Output of a DFT surrogate for possibly hypothetical materials (not first-principles results).

CuInGa₄Se₈ (F4̄3m) was studied in ML-r2SCAN and HSE06, where its elastic constant (C11) equals 82 GPa. DyCo5P3 (Pnma) was studied in ML-r2SCAN, where its elastic constant (C11) equals 344 GPa. Within ML-r2SCAN, Au8Ba2Zn (Immm) is found to have an elastic constant (C11) of 98 GPa. Ca₂Mn₄BF₁₅ (C2/c) was studied in ML-r2SCAN+U, where its elastic constant (C11) equals 100 GPa. Fe(MgO)₂(ZrO₄)₂ (P2₁/c) was studied in ML-r2SCAN+U, where its elastic constant (C11) equals 234 GPa. Within ML-r2SCAN, Ba₆Sr₉CaSi₇Ge₁₄Pd₇ (P4/mmm) is found to have an elastic constant (C11) of 98 GPa. BaCoSi4 (Pmma) was studied in ML-r2SCAN, where its elastic constant (C11) equals 167 GPa. RuAgNiBr₆ (C2) was studied in ML-r2SCAN+U, where its elastic constant (C11) equals 51 GPa. Within ML-r2SCAN+rVV10, C₁₈H₁₇Cl₂NS₅ (P1) is found to have an elastic constant (C11) of 15 GPa. Sr₄CuSi₃ (Pmm2) was studied in ML-r2SCAN, where its elastic constant (C11) equals 77 GPa. Sr6Al12Cu2Ag9Au (P-4m2) was studied in ML-r2SCAN, where its elastic constant (C11) equals 106 GPa. Within ML-r2SCAN, Ta₆NbRu (I4/mmm) is found to have an elastic constant (C11) of 313 GPa. Within ML-r2SCAN, MgNi₂SSi (P4/mmm) is found to have an elastic constant (C11) of 182 GPa. Within ML-r2SCAN, CoRhGa₆ (R3m) is found to have an elastic constant (C11) of 167 GPa. AgMgGa₃ (I4̄m2) was studied in ML-r2SCAN, where its elastic constant (C11) equals 97 GPa. Pr₈CoMn₃ (P6₃mc) was studied in ML-r2SCAN, where its elastic constant (C11) equals 60 GPa.